None of the values below was calculated or measured; each is a machine-learned estimate of what the named method would yield. Some random noise has been added.

Q: What is the ML-predicted HSE06 incremental binding energy (separate cluster and interstitial minus the combined complex, all neutral) for the complex formed when a single B interstitial joins a vacancy decorated with one N on adjacent substitutional sites in germanium? A: 4.35 eV.
Going by ML-predicted HSE06, the neutral-pair binding energy (positive when the pair is more stable than its separate neutral parts) for a pair of adjacent defects in Al2O3 (R-3c) comprising H at a site normally held by O and the Si-on-O substitution should be about 0.5 eV.
With exchange and correlation described by ML-predicted r2SCAN, the interface segregation energy (referenced to the dopant inside the semiconductor, negative if the best interface site attracts it) for N occupying one Si site at the interface between Mo and SiGe(110) (remark: an idealized interface) is about -2.54 eV.
This section concerns the first-neighbour pair formed by substitutional La and Cr on a host lattice site in diamond, whose neutral-pair binding energy (positive when the pair is more stable than its separate neutral parts) in ML-predicted HSE06 is 3.1 eV.
Here the impurity-modified work of separation for LiTaO3(10-10) (lithium niobate structure) covered first with Mg impurities at 1.4e15 cm⁻² and then with Au(001) (remark: not checked against measurements) is given by ML-predicted r2SCAN as 0.4 J/m2.
ML-predicted HSE06 predicts the complex binding energy (sum of the two neutral formation energies minus that of the neutral pair) for one Cr atom in an interstitial position in the first coordination shell of Pt at a site normally held by Ti in anatase TiO2 to be 2.81 eV.
This section concerns N at an interstitial site at the interface that Si(001) forms with TiAl (L10) (remark: an idealized interface), whose segregation energy (best interface site versus semiconductor bulk, negative values favour pile-up) in ML-predicted r2SCAN is about -1.6 eV.
Modelling a single Nb interstitial placed at the Hf3Ge2 (U3Si2 type)-on-Si(001) interface (remark: an idealized interface) with ML-predicted r2SCAN, one finds that the interface segregation energy (referenced to the dopant inside the semiconductor, negative if the best interface site attracts it) is -2.1 eV.
At the ML-predicted r2SCAN+rVV10 level, the relaxed work of separation (impurity left on the energetically preferred surface) for SrF2(111) (fluorite structure) coated with Fe(110), with 2.3 atoms of S per square nanometre at the boundary (remark: this method failed a lab check: a work of adhesion's change between two substrates) is about 0.5 J/m².
System: S at an interstitial site in the first coordination shell of B occupying one Ge site in rutile GeO2; functional: ML-predicted HSE06; neutral binding energy (referenced to the two isolated neutral defects, positive if pairing is favoured): 4.11 eV.
Result for the 1NN complex of the Pd_i defect with Li at an interstitial site in In2O3, ML-predicted HSE06 level, pair dissociation energy (energy needed to split the neutral pair into isolated neutral defects): 1.1 eV.
